Estimates, from a fitted model

# ML-estimated highest zone-center phonon frequency [cm-1]; ML-estimated volume per atom [Å^3]; ML-estimated elastic modulus [GPa]
MoNiCa<sub>2</sub>O<sub>6</sub> 800 11.38 180
LaLi<sub>3</sub>Ba<sub>3</sub>As<sub>4</sub> 340 27.1 68
CoSr<sub>2</sub>As<sub>2</sub>O<sub>8</sub> 910 14.46 90
Sr<sub>7</sub>CdTe<sub>2</sub>Ru<sub>4</sub>O<sub>22</sub> 760 12.95 130
InP0.76Sb0.24 320 27.2 76
AgCeO<sub>2</sub> 540 17.82 90
Ba<sub>2</sub>CaSb<sub>2</sub>O<sub>8</sub> 780 14.94 130
Mg<sub>0.86</sub>Co<sub>0.14</sub>O 570 9.50 270
Cd<sub>7</sub>NdO<sub>12</sub> 680 13.48 100
CoPSe<sub>3</sub> 500 21.4 51
CdRb<sub>3</sub>H<sub>5</sub> 1200 21.9 23
Pnma Mg<sub>1.7</sub>Fe<sub>0.3</sub>SiO<sub>4</sub> 1000 10.58 180
CdBi4P4S 390 26.1 50
Yb<sub>3</sub>Te<sub>6</sub>Si<sub>2</sub> 380 30.9 46
EuF<sub>6</sub> 740 15.07 27
Ni3(MnTe)2 250 16.65 75
Sr<sub>2</sub>PdSn<sub>1.9</sub>Hf<sub>0.1</sub>O<sub>8</sub> 720 13.93 130
Y<sub>0.7</sub>Dy<sub>0.3</sub> 140 32.6 60
Pt<sub>2</sub>Ni 230 13.78 230
Ibca AgNaCO<sub>3</sub> 1500 12.45 48
P<sub>0.15</sub>As<sub>0.85</sub> 350 22.0 59
Ba<sub>0.08</sub>Sr<sub>0.92</sub>C<sub>6</sub> 1500 11.48 210
Tc<sub>2</sub>Gd<sub>2</sub>O<sub>7</sub> 730 12.34 210
CuCsB<sub>2</sub> 1300 23.4 47
MgZrF<sub>6</sub> (magnesium hexafluorozirconate) (R-3) 650 15.38 90
Rh<sub>2</sub>PdCs<sub>2</sub> 310 30.4 30
HgCu<sub>2</sub>Cs<sub>3</sub>F<sub>9</sub> 540 17.53 42
YScSe<sub>3</sub> 260 24.3 79
Fe<sub>2</sub>Ba<sub>5</sub>Ge<sub>7</sub> 260 27.5 59
K4VBrO4 860 21.2 32
GdCaSF<sub>3</sub> 440 16.02 110
AgRb2Br 110 41.2 15